Pa2NbSbO10 in Cm
functional: ML-r²SCAN
bulk modulus B: 146 GPa

Cr2PdAl8 in C2/m
functional: ML-r²SCAN
ωp: 2.63 eV

LaIr4Sn6 in I-42m
functional: ML-r²SCAN
ωp: 2.81 eV

Ca6MgMn2NbAl3Ni2 in R3m
functional: ML-r²SCAN
bulk modulus B: 43.1 GPa

Hf0.7Ge0.3O2–Si interface
functional: ML-r²SCAN with hybrid band edges
remark: a learned potential made the glass; this method failed a lab check
electron injection barrier: 1.35 eV

(111)-oriented Ti2MnRh3 surface in Pmmm
functional: ML-r²SCAN
WF: 4.07 eV

CsAg2YF6 in R-3m
functional: ML-r²SCAN
electron effective mass: 0.62 m_0

ZnMgS (37.5% Zn)/ZnS interface on AlAs0.75P0.25(001)
functional: ML-HSE06+SOC
remark: this method failed a lab check
conduction-band offset (ZnS minus Zn0.375Mg0.625S): -0.25 eV

NaYMo6Se8 in P1, point defect v_{Se}^×, Se-rich
functional: ML-r²SCAN
formation energy: 3.26 eV

LiCoC4O4 in P-43m, temperature: 300
functional: ML-r²SCAN
direction-averaged phonon thermal conductivity of the isotopically pure crystal at 300 K from the Boltzmann transport equation with r2SCAN: 1.69 W/mK

C16H10Br2F4N6Hf2 in P-1
functional: ML-r²SCAN+rVV10
electron effective mass: 5.0 m_0

K5FeCl7 in Immm
functional: ML-HSE
estimated band gap: 3.86 eV

Li3Sr2USe6 in C2/m, U vacancy, in the growth that favours it most
functional: ML-r²SCAN+rVV10 with HSE06 band edges
remark: further charges may be stable
formation energy with the Fermi level at midgap: 2.84 eV

spinel-type ZnAl2O4 (001)–Ni (111) interface
functional: ML-r²SCAN+rVV10
remark: this method failed a lab check
interfacial work of separation: 1.19 J m⁻²

SnVSeS2 in Amm2
functional: ML-HSE
estimated band gap: 0.00 eV

Na2HgF4 in I41/amd, Hg vacancy
functional: ML-DD-RSH-CAM
remark: further charges may be stable
(+/0) donor level above the valence band: 2.36 eV

double-layer CrCu2Se4
functional: ML-r²SCAN+rVV10
remark: this method failed a lab check
work of adhesion: 0.354 J m⁻²

Mg6IrAg5 in Immm
functional: ML-r²SCAN
formation enthalpy: -0.21 eV per atom

Ni2S in Pnnm
functional: ML-HSE
estimated band gap: 0.00 eV

La4AlTe3 in Pm-3m
functional: ML-r²SCAN
electrical resistivity at 300 K: 34.1 μΩ-cm

C2H4LiO5P in C2/c
functional: ML-r²SCAN and r²SCAN+rVV10
ε_inf: 2.33

ZrRu2/Cd2SeTe (001)
functional: ML-r²SCAN with HSE06 band edges
remark: this method failed a lab check
electron injection barrier: 0.03 eV

MgGaBi4 in P21/c
functional: ML-r²SCAN
ωp: 4.12 eV

KCd(NO2)3 in R3
functional: ML-r²SCANh
estimated band gap: 3.79 eV